Within ML-r²SCAN, Mg3ZnFe2Co4Ru6 (R-3m) is found to have a daylight through a 10 nm film of 15.5 %. La$_2$Sc$_8$As$_5$Ru$_5$ (R-3) was studied in ML-r²SCAN, where its daylight through a 10 nm film equals 26.2 %. Within ML-r²SCAN, YZnAg (P63/mmc) is found to have a daylight through a 10 nm film of 45.6 %. Within ML-r²SCAN, Sr$_3$As$_7$Ge$_4$ (C2/m) is found to have a daylight through a 10 nm film of 34.5 %. Within ML-r²SCAN, Pt$_2$TiIr (P4mm) is found to have a daylight through a 10 nm film of 10.9 %. Within ML-r²SCAN, Y$_3$Au$_2$Ga$_3$ (Cmcm) is found to have a daylight through a 10 nm film of 35.4 %. Nb$_2$Lu$_3$Zn (Cmmm) was studied in ML-r²SCAN, where its daylight through a 10 nm film equals 24.1 %. Within ML-r²SCAN, Pd$_5$Mn$_7$ (I4mm) is found to have a daylight through a 10 nm film of 23.8 %. Within ML-r²SCAN, NpNi$_2$Zr$_2$ (I4/mmm) is found to have a daylight through a 10 nm film of 24.0 %. Within ML-r²SCAN, Mg$_2$NiZnN (P4/mmm) is found to have a daylight through a 10 nm film of 32.8 %. Within ML-r²SCAN, MnTa$_2$ (P6$_3$/mmc) is found to have a daylight through a 10 nm film of 14.8 %. Within ML-r²SCAN, Co6IrSb2 (P-62m) is found to have a daylight through a 10 nm film of 19.4 %. Within ML-r2SCAN+rVV10, La8GeS3Te4 (I4/mmm) is found to have a daylight through a 10 nm film of 61.3 %. CaMg$_2$Zr$_3$ (P6$_3$/mmc) was studied in ML-r²SCAN, where its daylight through a 10 nm film equals 23.7 %. Within ML-r²SCAN, HfVCP (P6$_3$mc) is found to have a daylight through a 10 nm film of 27.2 %. YCuAuIn (F-43m) was studied in ML-r²SCAN, where its daylight through a 10 nm film equals 30.7 %. Within ML-r²SCAN, CaCo$_2$SiC (Cmcm) is found to have a daylight through a 10 nm film of 24.6 %. Within ML-r²SCAN, InGa$_9$Al$_2$ (P4/mmm) is found to have a daylight through a 10 nm film of 9.5 %. Within ML-r²SCAN, MnZn$_2$MoPd$_2$Rh$_5$ (C2/m) is found to have a daylight through a 10 nm film of 11.1 %. Within ML-r²SCAN, FePdPtAl (I-4m2) is found to have a daylight through a 10 nm film of 25.4 %. Within ML-r²SCAN, MnV$_2$Hf (P3m1) is found to have a daylight through a 10 nm film of 16.4 %. ZrAg6Ga4 (P-6m2) was studied in ML-r²SCAN, where its daylight through a 10 nm film equals 23.2 %. Within ML-r²SCAN, Sm$_3$Ag$_4$Ge$_4$ (Immm) is found to have a daylight through a 10 nm film of 24.1 %. Within ML-r²SCAN, Ca$_4$Ga$_3$IrPt (P4/nmm) is found to have a daylight through a 10 nm film of 32.7 %. Within ML-r²SCAN, La$_4$Rh$_2$Sn$_5$ (Pbam) is found to have a daylight through a 10 nm film of 25.1 %. LaRhGa$_4$ (Cmcm) was studied in ML-r²SCAN, where its daylight through a 10 nm film equals 21.4 %. Within ML-r²SCAN, Nb$_2$MoTcB$_6$ (Pnma) is found to have a daylight through a 10 nm film of 20.7 %. Nb$_2$S$_7$ (P3m1) was studied in ML-r2SCAN+rVV10, where its daylight through a 10 nm film equals 54.1 %. Ca2Pt2Sn (Immm) was studied in ML-r²SCAN, where its daylight through a 10 nm film equals 39.3 %. Within ML-r²SCAN, SrV$_4$Pd$_3$Pt (Amm2) is found to have a daylight through a 10 nm film of 21.2 %. Within ML-r²SCAN, SrPt$_4$In$_6$ (P-6m2) is found to have a daylight through a 10 nm film of 31.2 %. Pt$_3$Ir$_7$Ga$_4$ (C2/m) was studied in ML-r²SCAN, where its daylight through a 10 nm film equals 15.1 %.